Pm-3m YPt3(100) on P42/nmc ZrO2(100) by ML-r2SCAN+rVV10 with HSE06 band edges (remark: this method failed a lab check) -> φBn 1.8 eV
orthorhombic B4ScV2 (Immm, orthorhombic), (121) surface plane by ML-DFT (r2SCAN) -> specific surface energy 3.0 J m⁻²
orthorhombic CdCuGaTe4Zn (Pmmm, orthorhombic) by ML-hybrid DFT (HSE06) -> estimated E_gap 0.9 eV
amorphous La49Al35Si16 oxide by an ML model of a learned potential -> mass density (ρ) 4.7 g/cm3